Surrogate-model predictions for known or invented materials (not first-principles results):

Formula & Space group & Functional & Result \\
\hline
Cd2Si3HgAs6 & R3m & ML-r²SCAN & electronic permittivity by r2SCAN 14.5 \\
CsKLiSeCl & P4/nmm & ML-r²SCAN & electronic permittivity by r2SCAN 3.17 \\
NiB4O7 & Imm2 & ML-r²SCAN & electronic permittivity by r2SCAN 3.37 \\
BaAl4Ta2O12 & P63/mcm & ML-HSE & electronic permittivity 3.22 \\